Surrogate-model predictions

Compound; Symmetry; Case; Functional; Migration barrier [eV]
zinc telluride (ZnTe); F-43m; titanium–vacancy pair moving on the zinc sublattice, zinc-blende, charge state -2; surrogate r²SCAN; 1.46
zirconia (ZrO2); P21/c; cadmium–vacancy pair moving on the zirconium sublattice, monoclinic, charge state -6; ML-predicted r²SCAN; 2.24
zirconium silicate (ZrSiO4); I41/amd; calcium diffusing interstitially, zircon-type, charge state +2; ML-r²SCAN; 0.32
CdTe; F-43m; Zr migration by the vacancy mechanism, zinc-blende, on Cd's site, paired with a vacancy of Cd, charge 0; ML-estimated r²SCAN; 1.33
disilicon dinitride oxide (Si2N2O); Cmc21; titanium diffusing interstitially, orthorhombic, charge state 0; estimated HSE; 0.7
calcium fluoride (CaF2); Fm-3m; scandium diffusing interstitially, fluorite-type, charge state +3; ML-estimated r²SCAN; 2.74
Al2O3; R-3c; Pd migration by the interstitial mechanism, corundum, charge +4; ML-HSE; 4.12
scandium oxide (Sc2O3); Ia-3; germanium diffusing interstitially, bixbyite, charge state +4; ML-estimated r²SCAN; 2.07
titanium dioxide (TiO2); I41/amd; fluorine–vacancy pair moving on the oxygen sublattice, anatase, charge state +3; surrogate r²SCAN; 1.26
yttrium oxyfluoride (YOF); R-3m; antimony–vacancy pair moving on the yttrium sublattice, rhombohedral, charge state -1; surrogate HSE; 3.32
yttrium fluoride (YF3); Pnma; antimony diffusing interstitially, orthorhombic, charge state -1; ML-estimated HSE; 0.59
MgO; Fm-3m; Na migration by the interstitial mechanism, rock-salt, charge +1; ML-predicted r²SCAN; 1.09
SiC; P63mc; S migration by the interstitial mechanism, 4H, charge -2; estimated HSE; 1.61
silicon nitride (Si3N4); P63/m; helium diffusing interstitially, β-phase, charge state +2; estimated r²SCAN; 0.27
InP; F-43m; Al migration by the interstitial mechanism, zinc-blende, charge +1; surrogate r²SCAN; 1.2
gallium nitride (GaN); P63mc; manganese diffusing interstitially, wurtzite, charge state +3; surrogate r²SCAN; 1.29
nickel (Ni); Fm-3m; nitrogen–vacancy pair moving on the nickel sublattice, fcc; estimated r²SCAN; 1.32
silver (Ag); Fm-3m; sulfur–vacancy pair moving on the silver sublattice, fcc; surrogate r²SCAN; 0.48
cuprous oxide (Cu2O); Pn-3m; germanium diffusing interstitially, cuprite, charge state +4; surrogate r²SCAN; 0.93
tin monoxide (SnO); P4/nmm; tantalum diffusing interstitially, tetragonal, charge state 0; ML-estimated r²SCAN; 1.01